ML estimates for possibly hypothetical materials (not first-principles results):

Bi2Te2ICl (P3m1) by ML-r2SCAN+rVV10 -> hole effective mass along the c axis 1.39 m_0
AlCsH6Na2 (R-3m) by ML-r2SCAN meta-GGA -> hole effective mass along the c axis 1.42 m_0